1. Ga2BaLi2K2 (No. 166): ML-HSE06+D3 formation energy -0.15 eV/atom